1. PuV2O6 (space group C2/m): ML-r2SCAN+U shifted to the HSE06 gap direct-transition absorption coefficient α(589 nm) 1.2 per μm
2. K2Y(CO3)(PO4) (space group P2_1/m): ML-r2SCAN shifted to the HSE06 gap direct-transition absorption coefficient α(589 nm) 0.0 per μm
3. RbLaF4 (space group I4/mcm): ML-r2SCAN shifted to the HSE06 gap direct-transition absorption coefficient α(589 nm) 0.0 per μm
4. Rb2Zn3(SeO3)4 (space group C2/c): ML-r2SCAN shifted to the HSE06 gap direct-transition absorption coefficient α(589 nm) 0.0 per μm
5. ThTe2Br2 (space group C2/m): ML-r2SCAN+rVV10 shifted to the HSE06 gap direct-transition absorption coefficient α(589 nm) 7.3 per μm
6. Ra2SrUO6 (space group R-3): ML-r2SCAN shifted to the HSE06 gap + SOC direct-transition absorption coefficient α(589 nm) 0.0 per μm
7. CaYCuTe2Se (space group Cmcm): ML-r2SCAN+rVV10 shifted to the HSE06 gap direct-transition absorption coefficient α(589 nm) 2.7 per μm
8. ordered Hf0.5Ti0.5O2 (space group I4_1/a): ML-r2SCAN shifted to the HSE06 gap direct-transition absorption coefficient α(589 nm) 0.0 per μm
9. Fr5RbI6 (space group C2/m): ML-r2SCAN shifted to the HSE06 gap direct-transition absorption coefficient α(589 nm) 0.0 per μm
10. Cs3Rb3Be3AlH15 (space group Pm): ML-r2SCAN shifted to the HSE06 gap direct-transition absorption coefficient α(589 nm) 0.0 per μm
11. MgCo2(AsO4)2 (space group P-1): ML-r2SCAN+U shifted to the HSE06 gap direct-transition absorption coefficient α(589 nm) 0.0 per μm
12. Li2NbO3 (space group Pnma): ML-r2SCAN shifted to the HSE06 gap direct-transition absorption coefficient α(589 nm) 9.5 per μm
13. Ge7H8Nb2O8 (space group P-1): ML-r2SCAN+rVV10 shifted to the HSE06 gap direct-transition absorption coefficient α(589 nm) 0.0 per μm
14. Pr4O4(AsO4)Br (space group P2_1): ML-r2SCAN shifted to the HSE06 gap direct-transition absorption coefficient α(589 nm) 0.0 per μm
15. ordered AlAs0.5P0.5 (space group I-42d): ML-r2SCAN+rVV10 shifted to the HSE06 gap direct-transition absorption coefficient α(589 nm) 0.0 per μm
16. RbTeO4 (space group Cmmm): ML-r2SCAN shifted to the HSE06 gap + SOC direct-transition absorption coefficient α(589 nm) 0.1 per μm